Task: estimate the ML-r2SCAN+rVV10 with HSE06 band edges result for MgTe2(110) on top of Si(111), lattice match 2.
Answer: valence band offset (MgTe2 relative to Si) -0.59 eV

Q: What does ML-r2SCAN+rVV10 with HSE06 band edges give for Ba3V2O8(0001) on top of TiO2(101) [P42/mnm]?
A: The valence band offset (Ba3V2O8 relative to TiO2) is 1.31 eV.